Calculated results with some random noise added

formula, space group, system, method, remark, result
wurtzite GaN, P63mc, Cd substituting for Ga directly beside B substituting for Ga, approximate HSE06, -, 0/-1 thermodynamic level below the CBM 3.16 eV
HfZrO4, Pc, "substitutional Y on the Zr site in the first coordination shell of one Ga atom in place of a host Hf atom, an ordered alloy", approximate HSE06, the host may rearrange around Ga_Hf–Y_Zr(+2); the host may rearrange around Ga_Hf(+1); the host may rearrange around Y_Zr(+1), binding energy when E_F lies at the host's own trapped hole's level 0.8 eV
C, Fd-3m, P on C's site, approximate HSE06, -, charge transition level (+1/0) below the conduction band minimum 0.77 eV
4H-carborundum, -, F on the C site paired with vanadium on the Si site, approximate HSE, -, (+2/0) level relative to the valence band maximum 1.61 eV
A-La2O3, -, Sr_La-Zr_La pair, approximate HSE06, the host may rearrange around Sr_La–Zr_La(-1), -1/-2 charge-state transition energy above the VBM 5.23 eV
BN, F-43m, "vanadium migration by the interstitial mechanism, zinc-blende, charge +2, unpaired electrons: 3", approximate r2SCAN, "If the spin changes on the way, to 1 unpaired electrons, the barrier in r2SCAN could be as low as 1.42 eV; If the spin changes on the way, to 1 unpaired electrons, the barrier in HSE06 could be as low as 1.44 eV", migration barrier (in all three dimensions) 2 eV
alpha-Al2O3, -, Ti on Al's site next to interstitial H, approximate HSE06, -, transition level for -1/-2 relative to the VBM 7.17 eV
"zircon, ZrSiO4", -, empty O lattice site as a nearest neighbour of the V_O defect, approximate HSE06, -, (0/-2) level measured from the valence band maximum 6.02 eV